Machine-learning estimates, not calculations

cubic Ba₃SnO(100)/orthorhombic LaGaO₃(100); surrogate r²SCAN+rVV10 (remark: this method failed a lab check: work of separation); interfacial work of separation 1.4 J/m²